Read every value below as a machine-learned estimate of what the stated method would give, not as a calculation or measurement. Some random noise has been added.

What does ML-predicted HSE06 give for the interstitial trapping energy of a single Ta interstitial trapped by the vacancy-dopant cluster Zn3V in diamond cubic Si (Fd$\bar{3}$m) (remark: all defects neutral)? 2.5 eV.
The entry for S<sub>Ge</sub>-W<sub>Ge</sub> in germanium records the ML-predicted HSE06 complex binding energy (neutral pair from neutral constituents, energy released on pairing) as 1.47 eV.
The ML-predicted r2SCAN result for the interfacial segregation energy of Re on SiGe(001) with the Nb interstitial at the interface (remark: an idealized interface) is about -2.2 eV.
In ML-predicted HSE06, the binding energy for neutral pair from neutral constituents (isolated defects minus complex) associated with substitutional tantalum on the silicon site complexed with palladium at an interstitial site in zinc blende SiGe (ordered arrangement of the alloy atoms) is 1.4 eV.
